Crystal & Space group & System & Method & E_mig [eV] \\
\hline
CuGe3Sr2 & #69 & interstitial germanium (Ge_i) diffusion, path: the easiest & ML-r²SCAN on a learned potential's paths & 0.5 \\